A fitted model's guesses for possibly hypothetical materials

Formula & Space group & Theory & Interband ε2 (0.75 eV) \\
\hline
tetragonal HgNa$_{12}$Ir$_{3}$ & P4/mmm & ML-r2SCAN & 32.6 \\
Y5Ni6Cu & P-6 & ML-r2SCAN & 49.3 \\
ZrVSc4 & F-43m & ML-r2SCAN & 39.6 \\
orthorhombic Zn$_{2}$MgSr$_{2}$ & Immm & ML-r2SCAN & 47.9 \\
tetragonal Cu$_{6}$YGe$_{2}$ & P4/mmm & ML-r2SCAN & 47.9 \\
Ca2SeGa3 & P63/mmc & ML-r2SCAN & 18.4 \\
orthorhombic Pt$_{3}$Zr$_{2}$ & Cmce & ML-r2SCAN & 42.8 \\
cubic AlHfAu$_{2}$ & Fm-3m & ML-r2SCAN & 9.1 \\